Values estimated by a neural network for possibly hypothetical materials:

Q: What does ML-r2SCAN+rVV10 and r2SCAN give for monoclinic RbTlHAsO3 (space group C2, no. 5)?
A: The highest transverse thin-film piezoelectric coefficient e31,f is 0.177 C m⁻².

Task: estimate the ML-r2SCAN result for trigonal Nd3Ga5SnO14 (space group P321, no. 150).
Answer: highest transverse thin-film piezoelectric coefficient e31,f 0.72 C m⁻²

Q: What does ML-r2SCAN+rVV10 and r2SCAN give for tetragonal MgHgTe2 (space group P-4m2, no. 115)?
A: The highest transverse thin-film piezoelectric coefficient e31,f is 0.161 C m⁻².

Q: What does ML-r2SCAN+rVV10 and r2SCAN give for orthorhombic MgSnSb2 (space group Pmc21, no. 26)?
A: The highest transverse thin-film piezoelectric coefficient e31,f is 0.090 C m⁻².

Q: What does ML-r2SCAN give for orthorhombic AgSrPO4 (space group Pna21, no. 33)?
A: The highest transverse thin-film piezoelectric coefficient e31,f is 0.318 C m⁻².

Q: What does ML-r2SCAN+rVV10 and PBEsol+U give for tetragonal Zn3MnTe4 (space group P-4m2, no. 115)?
A: The highest transverse thin-film piezoelectric coefficient e31,f is 0.037 C m⁻².

Q: What does ML-r2SCAN+U and HSE06 give for monoclinic Li8Mn3Ge4O15 (space group Cm, no. 8)?
A: The highest transverse thin-film piezoelectric coefficient e31,f is 0.346 C m⁻².

Task: estimate the ML-r2SCAN+rVV10 and r2SCAN result for rhombohedral Sb2Se2O (space group R3m, no. 160).
Answer: highest transverse thin-film piezoelectric coefficient e31,f 3.06 C m⁻²

Q: What does ML-r2SCAN give for triclinic ZnInGaSeS3 (space group P1, no. 1)?
A: The highest transverse thin-film piezoelectric coefficient e31,f is 0.255 C m⁻².

Q: What does ML-r2SCAN+rVV10 and r2SCAN give for hexagonal Mg4OF6 (space group P63mc, no. 186)?
A: The highest transverse thin-film piezoelectric coefficient e31,f is 0.311 C m⁻².

Q: What does ML-r2SCAN+rVV10 and r2SCAN give for tetragonal gallium(III) telluride (space group I41md, no. 109)?
A: The highest transverse thin-film piezoelectric coefficient e31,f is 0.080 C m⁻².

Q: What does ML-r2SCAN and HSE06 give for orthorhombic CaCdBi2O6 (space group Pca21, no. 29)?
A: The highest transverse thin-film piezoelectric coefficient e31,f is 0.73 C m⁻².

Q: What does ML-r2SCAN give for triclinic SrAlSi5O2N7 (space group P1, no. 1)?
A: The highest transverse thin-film piezoelectric coefficient e31,f is 1.98 C m⁻².

Task: estimate the ML-r2SCAN+U and HSE06 result for triclinic CuNiAs2O7 (space group P1, no. 1).
Answer: highest transverse thin-film piezoelectric coefficient e31,f 0.84 C m⁻²

Q: What does ML-r2SCAN+rVV10 and r2SCAN give for YGaTe3 (space group Cc)?
A: The highest transverse thin-film piezoelectric coefficient e31,f is 0.264 C m⁻².

Task: estimate the ML-r2SCAN+rVV10 and r2SCAN result for orthorhombic Ba6AcLa2Al3Se15 (space group Cmc21, no. 36).
Answer: highest transverse thin-film piezoelectric coefficient e31,f 0.204 C m⁻²